ML-r2SCAN meta-GGA gives TaVZrRu (F-43m) a predicted band gap of 0.00 eV.

ML-r²SCAN+rVV10 gives Cs2AgIrCl6 (No. 164) a predicted band gap of 2.12 eV.